Estimates for ideal, clean interfaces

Within ML-predicted r2SCAN+rVV10, the orthorhombic V6Si5(110)/hexagonal Ru(0001) interface is found to have a work of separation of 5.14 J/m².
Within ML-predicted r2SCAN+rVV10, the tetragonal Ni2B(110)/cubic BaSnO3(110) interface (remark: this method failed a lab check: work of separation) is found to have a work of separation of 2.31 J/m².